Estimated by a model fitted to DFT

* Fm-3m ScB12(110) on R-3c LaCuO3(11-20): estimated r2SCAN+rVV10 work of separation 4.44 J/m²